Output of a DFT surrogate for possibly hypothetical materials:

With ML-r2SCAN+rVV10, we obtain for Ta(110) on MgGa2O4(001) (remark: this method failed a lab check) a work of separation of 1.64 J/m^2.
With ML-r2SCAN+rVV10, we obtain for W(110) on CoSi2(110) (remark: this method failed a lab check) a work of separation of 4.88 J/m^2.
With ML-r2SCAN+rVV10, we obtain for RuAl(110) on NiGe(011) (MnP structure) (remark: this method failed a lab check) a work of separation of 2.99 J/m^2.
Calculations on Pt3Sn(111) on Si-terminated Ti3SiC2(0001) with ML-r2SCAN+rVV10 (remark: this method failed a lab check) yield a work of separation of 3.35 J/m^2.
With ML-r2SCAN+rVV10, we obtain for Zn(0001) on TiSi-ended Ti5Si3(10−11) (Mn5Si3 structure) (remark: this method failed a lab check) a work of separation of 2.40 J/m^2.
Calculations on Ir(111) on La2SiO5(100) with ML-r2SCAN+rVV10 (remark: this method failed a lab check) yield a work of separation of 1.10 J/m^2.
Calculations on Pt(111) on Pt2Si(101) with ML-r2SCAN+rVV10 (remark: this method failed a lab check) yield a work of separation of 3.05 J/m^2.
Calculations on Cd(0001) on baddeleyite-structured ZrO2(−111) with ML-r2SCAN+rVV10 (remark: this method failed a lab check) yield a work of separation of 0.54 J/m^2.